orthorhombic Li2MgGeSe4 (Pmn2_1, no. 31), Va_Li⁰ defect, Li-rich by ML-r2SCAN+rVV10 -> energy of formation 3.37 eV